Machine-learning estimates, not calculations

## Pm-3m VTc(111) on F-43m GaN(110)
ML-r²SCAN+rVV10 results
remark: this method failed a lab check: work of separation
work of separation W_sep: 3.12 J/m2

## cubic Ta(100) covered by hexagonal Ti5Si3(10-10)
ML-r²SCAN+rVV10 results
work of separation W_sep: 4.21 J/m2